ML-r2SCAN gives CoRh2AlC in P4/mmm an elastic constant (C33) of 427 GPa.